ML estimates (not simulated directly)

When lanthanum technetium oxide (La3Tc2O10) (C2/m) is calculated with ML-r2SCAN meta-GGA, the effective hole mass is 9.3 m₀.
When bismuth rhodium ruthenium oxide (BiRhRuO6) (Pc) is calculated with ML-r2SCAN+rVV10, the shear modulus μ is 72 GPa.
We ran ML-r2SCAN meta-GGA on WIr3 on top of AlGaAs2(110) and found that its γ_int is 1.27 J/m².
When a neutral V_Pt center in intermetallic TaPtIn (Cmcm) (Pt-rich conditions) is calculated with ML-r2SCAN meta-GGA, the defect formation enthalpy ΔH_f is 3.06 eV.